Machine-learning estimates:

ML-r²SCAN run on RhLa2Ge [P4/mmm] finished: hydrostatic bulk modulus = 72 GPa